# Predictions of a model fitted to DFT for known or invented materials (not simulated directly)

With ML-r2SCAN meta-GGA, we obtain for Ni4Pd3Pt2 (C2/m, no. 12) a bulk modulus K of 201 GPa. With ML-r2SCAN meta-GGA, we obtain for SrGa2Se4 (P21/c, no. 14) (remark: without LO-TO splitting) a highest-frequency Γ mode without LO–TO splitting of 288 cm^-1. Calculations on SrGa2GeS6 (Pmm2, no. 25) with ML-r²SCANh yield an ion-clamped dielectric constant of 4.84. Calculations on amorphous W0.62Hf0.38O2.62 with ML-r2SCAN meta-GGA (remark: a learned potential made the glass) yield an ε(0) of 11.4.